Al3CrY3Si2 in No. 189 | ML-r2SCAN | estimated energy gap: 0.0 eV
InAlAs (In content 43.75%)/InP heterojunction grown on GaAs(001) | ML-HSE06 + spin-orbit coupling (remark: this method failed a lab check) | conduction band discontinuity ΔE_c (positive if higher in InP): -0.4 eV
As2Se3(010)/Ag2GeO3(011) heterojunction | ML-r2SCAN+rVV10 with HSE06 band edges | valence band discontinuity ΔE_v (positive if higher in As2Se3): 0.1 eV
MgSTe (Te content 62.5%)/InAlAs (In content 68.75%) heterojunction grown on GaSb(001) | ML-HSE06 + spin-orbit coupling (remark: this method failed a lab check) | conduction band discontinuity ΔE_c (positive if higher in In0.6875Al0.3125As): -1.2 eV
RuN3Br2 (1-14) in No. 2 | ML-r2SCAN+rVV10 | surface energy: 0.1 J/m^2
Pr3Si2HgSe8Br3 (1-20) in No. 2 | ML-r2SCAN | surface energy: 0.2 J/m^2
Sr2GeCu3Al4 in No. 115 | ML-r2SCAN | ΔE_f: -0.3 eV atom⁻¹
BaNi2In3 in Cmcm, (151) surface | ML-RPBE | energy of hydrogen adsorption with the revised Perdew–Burke–Ernzerhof (RPBE) functional: -0.4 eV
Cr2F3Cl3 in No. 155 | ML-r2SCAN+U | estimated energy gap: 2.7 eV
α-Al, Te as a dilute alloying solute | ML-r2SCAN | heat of solution ΔH_sol from the pure element: 1.8 eV
La2ZnZrS6 in P2 | ML-r2SCAN and HSE06 | ε(0): 26
Sn2UCa3S6 in No. 148 | ML-HSE06 | estimated energy gap: 1.8 eV
monoclinic LaPO4 | ML-r2SCAN | ε(0): 12
SrLiAs in No. 187, vacancy on the Li sublattice, at the allowed chemical potentials that minimize its formation energy | ML-r2SCAN+rVV10 with HSE06 band edges (remark: further charges may be stable) | E_form (E_F at midgap): 0.4 eV
Ag2SrS2 in No. 164 | ML-r2SCAN+rVV10 (remark: without LO-TO splitting) | highest optical phonon frequency at Γ: 248 cm⁻¹
BiGaSe3 in Ama2 | ML-r2SCAN and r2SCAN+rVV10 | ε(0): 17